At the ML-r2SCAN level, Rh2Co2In (space group Cmmm) shows a spin polarisation of current of 49 %.

At the ML-r2SCAN level, cubic Y₁₂Cu₆H (space group Im3̄) shows a spin polarisation of current of -4 %.

At the ML-r2SCAN level, trigonal BaSrNi₂P₂ (space group P3̄m1) shows a spin polarisation of current of -2 %.

According to ML-r²SCAN+rVV10, tetragonal MnFe₄Te₆Se₂ (space group P4̄2m) has a spin polarisation of current of 48 %.

According to ML-r2SCAN, Zr4MnTi3 (space group P4/mmm) has a spin polarisation of current of 6 %.

At the ML-r2SCAN level, orthorhombic SrCoN₃ (space group Cmcm) shows a spin polarisation of current of 25 %.

At the ML-r²SCAN+rVV10 level, Ba2MnSnO (space group P4/mmm) shows a spin polarisation of current of 6 %.

At the ML-r2SCAN level, orthorhombic CaMn₂F₁₁ (space group Ibam) shows a spin polarisation of current of 93 %.

According to ML-r2SCAN, hexagonal BaEu₄InAl₅ (space group P6̄m2) has a spin polarisation of current of -25 %.

According to ML-r2SCAN, tetragonal Mn₂Co₉Al (space group P4/mmm) has a spin polarisation of current of 60 %.

According to ML-r2SCAN, ZnCo2NiIr2 (space group C2/m) has a spin polarisation of current of 30 %.

According to ML-r2SCAN, cubic Hf₆Fe₇V₁₆ (space group Fm3̄m) has a spin polarisation of current of 3 %.

According to ML-r²SCAN+rVV10, orthorhombic Ca₈Mn₄As₆N (space group Cmmm) has a spin polarisation of current of 15 %.

According to ML-r2SCAN, orthorhombic NbFeRh (space group Imma) has a spin polarisation of current of -1 %.

According to ML-r2SCAN, MnPt3Au2 (space group Cmmm) has a spin polarisation of current of 30 %.

According to ML-r2SCAN, tetragonal NbV₂B₂ (space group I4/mmm) has a spin polarisation of current of -3 %.

According to ML-r2SCAN, RuIr3Cu2W3 (space group Amm2) has a spin polarisation of current of 3 %.

According to ML-r2SCAN, Ti4MnGe2 (space group I4/mcm) has a spin polarisation of current of 12 %.

According to ML-r2SCAN, tetragonal PtSc₂RuO (space group P4/mmm) has a spin polarisation of current of -5 %.

At the ML-r2SCAN level, tetragonal V₃Mn₄In (space group P4/mmm) shows a spin polarisation of current of 69 %.

At the ML-r2SCAN level, Sr6SbAsIr (space group Pmmm) shows a spin polarisation of current of 0 %.

According to ML-r2SCAN, tetragonal Mn₄Ni₁₅Zn (space group P4/mmm) has a spin polarisation of current of 55 %.

At the ML-r2SCAN level, cubic WCo₄Ir (space group F4̄3m) shows a spin polarisation of current of 13 %.

At the ML-r2SCAN level, hexagonal ScVP (space group P6̄2m) shows a spin polarisation of current of -5 %.